ML estimates for known or invented materials:

According to ML-r²SCAN, Hf4Ni3Cu [P4/mmm, tetragonal] has an imaginary part of the relative permittivity at 633 nm of 10.9.

At the ML-r²SCAN level, Au5Si4 [Immm, orthorhombic] shows an imaginary part of the relative permittivity at 633 nm of 25.5.

At the ML-r²SCAN level, Np2Al2Ga4Ni13Au4 [P312, trigonal] shows an imaginary part of the relative permittivity at 633 nm of 19.5.

According to ML-r²SCAN, Ta12MnGa3B4 [P-6m2, hexagonal] has an imaginary part of the relative permittivity at 633 nm of 22.4.

According to ML-r²SCAN, Mn3V3Zn10Mo6 [Pmma, orthorhombic] has an imaginary part of the relative permittivity at 633 nm of 28.0.

According to ML-r²SCAN, Ti2AuAl [P4/mmm] has an imaginary part of the relative permittivity at 633 nm of 16.3.

According to ML-r²SCAN, TaGaNb4 [P2/m, monoclinic] has an imaginary part of the relative permittivity at 633 nm of 26.1.

At the ML-r²SCAN level, Pt3AgSn6 [I4/mmm, tetragonal] shows an imaginary part of the relative permittivity at 633 nm of 25.7.

At the ML-r²SCAN level, Lu3YAg2 [Pmc21, orthorhombic] shows an imaginary part of the relative permittivity at 633 nm of 16.3.

At the ML-r²SCAN level, Co2Cu6Ni3Ir [C2/m, monoclinic] shows an imaginary part of the relative permittivity at 633 nm of 22.4.

At the ML-r²SCAN level, Zr2CoAl3 [Pmm2] shows an imaginary part of the relative permittivity at 633 nm of 20.2.

According to ML-r²SCAN, Ta3Ag5Zn6 [Immm, orthorhombic] has an imaginary part of the relative permittivity at 633 nm of 19.1.